Within ML-r2SCAN+rVV10, K3CeP2S8 [P21/c] is found to have an estimated band gap of 0.97 eV.
Within ML-r2SCAN with HSE06's shift, amorphous Si71B21Ba4Al4 oxynitride with 21% N (remark: a learned potential made the glass; this method failed a lab check) is found to have an estimated Tauc gap of 5.72 eV.
Al(111) on AlPO4(10−12) (berlinite structure) was studied in ML-r2SCAN+rVV10 with HSE06 band edges, where its electron barrier equals 2.26 eV.
Within ML-DFT-HSE06, ZnCdO2 [R-3m] is found to have an electronic permittivity of 4.88.
Within ML-DFT-r2SCAN, amorphous Fe50Si33P17 (remark: a learned potential made the glass; the modulus is about 15% above a fully relaxed glass's) is found to have a Young's modulus of 175 GPa.
Within ML-DFT-r2SCAN, Ca3(BO3)2 [Pnnm] is found to have a shear modulus of 48.6 GPa.
Within ML-DFT-r2SCAN, the interface between Ru2B3 and SiGe (100) is found to have an interface energy of 1.11 J/m².
amorphous Sn72Ga23In5 oxide was studied in ML-r2SCAN+rVV10 (remark: a learned potential made the glass), where its formation energy equals -1.79 eV/atom.